- CsSbSe2 (P21/c, #14): ML-r2SCAN+rVV10 shifted to the HSE06 gap birefringence Δn at 589 nm 0.66